Rough figures, taken from calculations and perturbed at random.

We report the approximate r2SCAN E_seg (relative to bulk In0.5Ga0.5P) for the In0.5Ga0.5P/GaAs(001) heterojunction with an interfacial Cu interstitial (incorporated dose: 1.56x10^14 at/cm2) as -0.02 eV.
Our approximate r2SCAN estimate of the dopant segregation energy (interface minus Si bulk) for Tl in place of Si at the interface of GaP on Si(001) (1.69×10¹⁴ per cm²) is -0.6 eV.
System: F as an interstitial at the interface of Al0.25Ga0.75As on GaAs(001) (1.56×10¹⁴ per cm²); functional: approximate r2SCAN; E_seg (relative to bulk GaAs): -0.63 eV.
Property: E_seg (relative to bulk Si0.75Ge0.25); system: Br as an interstitial at the interface of Si0.75Ge0.25 on Si(001) (0.84×10¹⁴ per cm²) (remark: the alloy is an ordered stand-in); approximate r2SCAN value: about 0.1 eV.
Note on Al- or In-site Ge at the In0.5Al0.5As-on-InP(001) interface (incorporated dose: 0.72x10^14 at/cm2): E_seg (relative to bulk InP) with approximate r2SCAN is about -0.08 eV.
When Li as an interstitial at the interface of Si0.5Ge0.5 on Ge(001) (1.55×10¹⁴ per cm²) (remark: the alloy is an ordered stand-in) is treated with approximate HSE06, the dopant segregation energy (interface minus Ge bulk) is -0.07 eV.
This section concerns As- or P-site Te at the In0.5Ga0.5As-on-InP(001) interface (incorporated dose: 1.43x10^14 at/cm2), whose E_seg (relative to bulk InP) in approximate r2SCAN is -0.1 eV.
